Surrogate-model predictions

Calculations on the DyH₂(111) (Fm-3m)/ScPd₃(111) (Pm-3m) interface with estimated r²SCAN+rVV10 yield a work of separation of 2.4 J/m². With estimated r²SCAN+rVV10, we obtain for the NbPd₃(001) (I4/mmm)/Cr₅B₃(001) (I4/mcm) interface a work of separation of 5.9 J/m². Calculations on the Nb₃B₂(100) (P4/mbm)/PbClF(001) (P4/nmm) interface with estimated r²SCAN+rVV10 (remark: this method failed a lab check: work of separation) yield a work of separation of 1.4 J/m². Calculations on Pmmn TaNi3(010) on P-6m2 LiPd(10-10) with estimated r²SCAN+rVV10 yield a work of separation of 3.8 J/m². Calculations on a film of Ce(111) on MnP-structured PtSi(111) with estimated r²SCAN+rVV10 (remark: this method has passed no lab check, and failed one on pairs that react) yield a work of separation of 3.2 J/m². With estimated r²SCAN+rVV10, we obtain for Fm-3m YH2(110) on P63/mmc Re(10-10) a work of separation of 2.5 J/m². Calculations on the TiSe(10-10) (P6₃/mmc)/Cu₃Sn(001) (Pmmn) interface with estimated r²SCAN+rVV10 yield a work of separation of 1 J/m². With estimated r²SCAN+rVV10, we obtain for the Ag(111) (Fm-3m)/OsSb₂(010) (Pnnm) interface (remark: this method failed a lab check: work of separation) a work of separation of 1.3 J/m². With estimated r²SCAN+rVV10, we obtain for the PdCoO₂(0001) (R-3m)/ZrSi₂(001) (Cmcm) interface a work of separation of 5.1 J/m². With estimated r²SCAN+rVV10, we obtain for a film of Ag(111) on baryte-structured BaSO₄(100) (remark: this method failed a lab check: a work of adhesion's change between two substrates) a work of separation of 0.4 J/m². Calculations on the ZrRu(110) (Pm-3m)/PbTiO₃(100) (Pm-3m) interface with estimated r²SCAN+rVV10 (remark: this method failed a lab check: work of separation) yield a work of separation of 2.3 J/m². Calculations on the Mo₃Ge(100) (Pm-3n)/VP(10-10) (P6₃/mmc) interface with estimated r²SCAN+rVV10 yield a work of separation of 3.3 J/m². With estimated r²SCAN+rVV10, we obtain for the Fe₄N(111) (Pm-3m)/CaF₂(110) (Fm-3m) interface (remark: this method failed a lab check: work of separation) a work of separation of 0.8 J/m². With estimated r²SCAN+rVV10, we obtain for the Ti₃AlC(100) (Pm-3m)/BAs(100) (F-43m) interface (remark: this method failed a lab check: work of separation) a work of separation of 2.9 J/m². Calculations on the ZrRh₃(111) (Pm-3m)/LaRh₂(111) (Fd-3m) interface with estimated r²SCAN+rVV10 yield a work of separation of 3.7 J/m². With estimated r²SCAN+rVV10, we obtain for the ScTe(10-10) (P6₃/mmc)/InSe(0001) (R3m) interface (remark: this method failed a lab check: work of separation) a work of separation of 0.2 J/m². Calculations on the TaSb₂(20-1) (C2/m)/Pd₄S(110) (P-42₁c) interface with estimated r²SCAN+rVV10 yield a work of separation of 2.9 J/m². With estimated r²SCAN+rVV10, we obtain for Fm-3m DyH2(111) on Fd-3m Ti2C(100) a work of separation of 2.1 J/m². With estimated r²SCAN+rVV10, we obtain for the Ca₂Pt₃O₈(0001) (R-3m)/CrSi₂(10-10) (P6₂22) interface a work of separation of 2.5 J/m². Calculations on the TiAlN₂(001) (P4/mmm) [rock salt (100)]/RbHoSe₂(10-11) (R-3m) interface with estimated r²SCAN+rVV10 (remark: this method failed a lab check: work of separation) yield a work of separation of 0.7 J/m². With estimated r²SCAN+rVV10, we obtain for the NbB(010) (Cmcm)/Ag₃PSe₄(010) (Pmn2₁) interface (remark: this method failed a lab check: work of separation) a work of separation of 2.8 J/m². Calculations on Fm-3m PbTe(100) on Pm-3m Mg3NF3(100) with estimated r²SCAN+rVV10 yield a work of separation of 0.4 J/m². Calculations on the RbTbSe₂(10-14) (R-3m)/LiC(101) (Immm) interface with estimated r²SCAN+rVV10 yield a work of separation of 0.4 J/m². With estimated r²SCAN+rVV10, we obtain for the Ca(111) (Fm-3m)/VIr₃(111) (Pm-3m) interface a work of separation of 2.8 J/m². With estimated r²SCAN+rVV10, we obtain for the Ti₂GaN(0001) (P6₃/mmc)/SrMg(110) (Pm-3m) interface a work of separation of 2.3 J/m². With estimated r²SCAN+rVV10, we obtain for the WS₂(0001) (P6₃/mmc)/KO(111) (Cmce) interface a work of separation of 0.3 J/m². Calculations on Fm-3m Ag(110) on P4/mmm MnPt(001) with estimated r²SCAN+rVV10 yield a work of separation of 2.8 J/m². With estimated r²SCAN+rVV10, we obtain for Pm-3m PrCd(100) on R-3m PtCoO2(0001) a work of separation of 5.2 J/m². Calculations on the Mo₅Si₃(110) (I4/mcm)/TiTe₂(0001) (P-3m1) interface with estimated r²SCAN+rVV10 yield a work of separation of 1.4 J/m². Calculations on the LaCuOS(001) (P4/nmm)/CaCl₂(100) (Pnnm) interface with estimated r²SCAN+rVV10 yield a work of separation of 0.5 J/m². With estimated r²SCAN+rVV10, we obtain for the TaS₃(10-1) (P2₁/m)/Ca₂Si(011) (Pnma) interface (remark: this method failed a lab check: work of separation) a work of separation of 1.3 J/m². Calculations on the TiAl₃(001) (I4/mmm)/Ta₂C(0001) (P-3m1) interface with estimated r²SCAN+rVV10 yield a work of separation of 4.8 J/m².